Formula & Functional & Remark & Separation energy per unit area [J/m^2] \\
\hline
bilayer HgAsSe3 & ML-r2SCAN+rVV10 & this method failed a lab check & 0.293 \\
2L-SrBi2O4 & ML-r2SCAN+rVV10 & this method failed a lab check & 0.353 \\